Estimates, from a fitted model

ML-estimated highest optical mode frequency [cm⁻¹]:
strontium magnesium nitride (Sr2MgN2) 561
calcium iridium platinum oxide (CaIr0.53Pt0.47O3) 678
SnNO 873
Ag1 C2 P1 1800
FeSi(BSe3)2 804
Cd1.5Hg1.5Si2Te6 396
B1 Br1 Se1 (P2_1/c) 961
As1 F3 686
Na0.2Li0.8MnO2 676
cobalt bromide (CoBr3) 276
calcium indium rhodium oxide (Ca3InRhO6) 600
Mg4Te16Pd3 229
cesium palladium bromide (Cs2PdBr4) (P4/mmm) 238
Mg1 Sc2 Te4 266
intermetallic Ca5Ni11Sn8 (Pmmn) 236
Cl1 O4 Tb3 (Cmcm) 611
B4 Fe5 O18 Si2 Y1 1287
Fm-3m Ba2CdW0.94Mo0.06O6 855
F4 Na1 S1 V1 730
IrBr4 270
Ba2DyFe3O8 676
SrCa2Ti5NiO14 829
Br1 Mo2 Rb3 S7 499
La3TiCoB9O21 1429